Estimates, from a fitted model

Columns: ML-estimated highest Raman-active frequency [cm⁻¹]; ML-estimated thermal conductivity [W/(m K)]; ML-estimated Debye temperature Θ_D [kelvin]
Cl₆Cs₂NNa = 620, 0.53, 163
Ca0.93Eu0.07B6 = 1300, 23, 799
La2ZrZnO6 = 690, 2.7, 418
Cr₃SiAg₂S₈ = 520, 0.9, 290
Y₂MnSnO₇ = 710, 2.8, 523
CClH2O3Zn = 3300, 1.4, 325
Rb₃AsO₄ (rubidium arsenate) = 810, 1.3, 229
NaGe₂C₃ = 1200, 23, 370
VScWO7 = 1000, 3.1, 338
Rb2CdSn4Te7 = 160, 0.41, 142
Ce₆Fe₇Co₃Si₂O₂₆ = 840, 2.9, 439
GaFeDy₃O₇ [P6₃, #173] = 710, 2.3, 403
CaCu(CO₃)₂ = 1600, 3.8, 477
HfNF [R3̄m, #166] = 700, 6.6, 414
Ce₂PbO₂N₂ [P3̄m1, #164] = 690, 4.0, 310
As₁.₀₂Rh₀.₉₈O₃ = 750, 9, 392